Neural-network predictions for known or invented materials

Within ML-r2SCAN, Al with Ta in solid solution (900 K) is found to have a free energy of solute segregation to grain boundaries of -0.3 eV.

AgCuCdGeTe4 in I-4, #82 was studied in ML-r2SCAN, where its isotropic average of the lattice thermal conductivity tensor at 300 K without isotopic disorder (phonon Boltzmann equation, r2SCAN meta-GGA) equals 2.2 W/(m·K).